Ba2UO2P2 (space group I4/mmm); ML-r²SCAN; distance to the next conduction band 0.10 eV